* In2Se3 [No. 9], Mg dopant on an In site, optimal growth conditions for forming the defect: ML-r²SCAN+rVV10 with HSE06 band edges (remark: further charges may be stable) midgap formation energy 0.59 eV
* BaYAgSe3 [No. 63], vacancy on the Ba sublattice, optimal growth conditions for forming the defect: ML-r²SCAN+rVV10 with HSE06 band edges (remark: further charges may be stable) midgap formation energy 0.07 eV
* B5As3S3 [No. 33], Se dopant on an As site: an ML model of the study of a defect (r²SCAN+rVV10, against HSE06's band edges, with one trapped carrier's self-interaction removed) (remark: further charges may be stable) energy of formation of the defect with the Fermi energy at the gap centre, in the growth limit that favours it 1.62 eV
* In3AlAs4 [No. 215], Sn dopant on an In site, optimal growth conditions for forming the defect: ML-r²SCAN+rVV10 with HSE06 band edges (remark: further charges may be stable) midgap formation energy -0.14 eV